Ba4SnTi3O12 in P42/m, no. 84 | ML-r²SCAN | electron effective mass m* 1.08 mₑ
KNa2Ti3V3O15 in C2/c, no. 15 | ML-r²SCAN | electron effective mass m* 1.67 mₑ
Lu2Hf2I3N3O10 in C2/c, no. 15 | ML-r²SCAN | electron effective mass m* 2.58 mₑ
MgCd2O3 in C2, no. 5 | ML-HSE06 with spin-orbit coupling where it matters, over all directions | electron effective mass m* 0.260 mₑ
Cs2NbTe3 in Cmcm, no. 63 | ML-r2SCAN+rVV10 | electron effective mass m* 1.36 mₑ
NaRbKH3 in P21/m, no. 11 | ML-r2SCAN+rVV10 | electron effective mass m* 0.61 mₑ
ordered In0.5Ga1.5Sb3PS9 in C2, no. 5 | ML-r2SCAN+rVV10 | electron effective mass m* 0.92 mₑ
PbGd2ZrO7 in P-1, no. 2 | ML-r²SCAN | electron effective mass m* 0.69 mₑ